Estimates for ideal, clean interfaces

Pm-3m TiRe(110) on Cmcm HfSi2(010) by estimated r2SCAN+rVV10 -> work of separation 5.1 J m-2
TaN-terminated Ta2N(10−11) (ε-Fe2N type) with a Pd(001) overlayer by estimated r2SCAN+rVV10 (remark: this method has passed no lab check, and failed one on pairs that react) -> work of separation 3.76 J m-2